Estimates, from a fitted model

# ML-estimated Debye temperature [kelvin]; ML-estimated modulus of compression [GPa]; ML-estimated heat of formation [eV atom⁻¹]; ML-estimated heat conductivity [W/(cm K)]; ML-estimated melting temperature [K]
Ir3W3C, 340, 387, -0.18, 0.123, 2400
TiCuAs2, 330, 108, -0.55, 0.097, 1300
CaAs2Pt2, 210, 114, -0.76, 0.204, 1400
Y4NaZnO8 (space group #139), 470, 126, -3.33, 0.0220, 2100
TiCoC2, 730, 242, -0.41, 0.236, 1900
Re3O, 380, 352, -0.35, 0.266, 2400
BaTc2As2 (space group #139), 280, 73, -0.60, 0.090, 1800
LaFePO0.9F0.1, 360, 99, -2.14, 0.0344, 1800
Mn2Ga2Ge, 350, 85, -0.21, 0.084, 1000
S2O, 190, 8.2, -0.54, 0.0387, 330
Ga0.87P0.13, 280, 58, -0.13, 0.201, 520
ZnAg2GeTe3S, 180, 43.7, -0.28, 0.0053, 970
Ta0.4V0.6C, 730, 305, -0.63, 0.259, 3100
Sr5Cu2H6CS3O21, 380, 56, -2.02, 0.0162, 1000
CrGe2, 470, 118, -0.04, 0.0387, 1200
NiRe2Ge, 310, 264, -0.10, 0.125, 1800